To the reader: each result here is what a machine-learned model estimates the named functional would give, not a calculation or measurement. Some random noise has been added.

Based on ML-HSE06, the pair binding energy (neutral charge states, negative if unbound) for one Ru atom in an interstitial position and a single Cd atom replacing Si side by side in SiGe, ordered as zinc blende (the real alloy is random) is estimated at 1.41 eV.
The capture energy (drop in energy on adding one neutral interstitial to the neutral cluster) obtained with ML-HSE06 for Cu at an interstitial site attached to a dopant-vacancy complex of composition Mg2V in Si (Fd-3m) is 2.3 eV.
According to ML-HSE06, the sequential binding energy (energy with which the preformed neutral cluster holds one further neutral interstitial) for the complex formed when an extra B atom between lattice sites joins the P4V cluster in Si equals about 3.4 eV.
Based on ML-HSE06, the neutral complex binding energy for a substitutional Al atom adjacent to an extra F atom between lattice sites in Ge is estimated at about 1.11 eV.
Estimated binding energy (energy released when two neutral defects form a neutral pair) for a single Au atom replacing Si and a single B interstitial in adjacent positions in the SiGe, ordered as zinc blende (the real alloy is random) lattice (ML-HSE06): 2.5 eV.
The ML-HSE06 data give the defect-defect binding energy for the 1NN complex of Nb substituting for Si with the Sn_Ge substitutional defect in SiGe (remark: all defects neutral) as about 0.4 eV.
With ML-HSE06, the interstitial-to-cluster binding energy for a cluster of four Be substituted next to a vacancy in Ge (Fd-3m) with the C interstitial attached (remark: all defects neutral) is about 3.2 eV.
ML-HSE06 pair binding strength (energy by which the neutral pair lies below its separate neutral constituents) for the nearest-neighbour pair of Li substituting for Si and one Mn atom in an interstitial position in SiGe, ordered as zinc blende (the real alloy is random): 2.6 eV.
Turning to the Co_i defect trapped by a monovacancy with two Sn substituted in its first shell in Ge (remark: all defects neutral), the ML-HSE06 stepwise interstitial binding energy amounts to 2.8 eV.
If ML-HSE06 is used for substitutional Sb on the Ge site in the first coordination shell of interstitial Mn in SiGe (remark: all defects neutral), the resulting defect-defect binding energy is -0.2 eV.
